Values estimated by a neural network for materials that may not exist (not calculations)

[ML-r2SCAN] CuAl2S3I in P1, temperature: 300: mean κ_lat at 300 K with no phonon–isotope scattering (r2SCAN phonon BTE) = 3.04 W/(m K)
[ML-r2SCAN] Ni₃RuAl₄(101) in P4/mmm: vacuum work function = 4.42 eV
[ML-BEEF-vdW, on RPBE's structures] Sc₄Al₃Se(20-21) in P-6m2: N adsorption energy (BEEF-vdW) = -2.34 eV
[ML-r²SCAN+rVV10] Mg₁₀Cd₄SnS₁₆ in Imm2: ε(0) = 7.6
[ML-r2SCAN] Mg₄Zr₃ScRh₄ in P-3m1, neutral vacancy on the rhodium sublattice, Rh-rich: formation energy = 2.56 eV
[ML-r2SCAN] Sc₆Pd₁₂Pt₄Si₇ in F-43m: predicted E_g = 0.00 eV
[ML-r2SCAN] PmPt3 in R-3m, (0001) surface: surface formation energy = 1.62 J/m²
[ML-r²SCAN+rVV10] amorphous Nb55Ba31Si9Pb5 oxide (remark: a learned potential made the glass): material density = 4.85 g/cc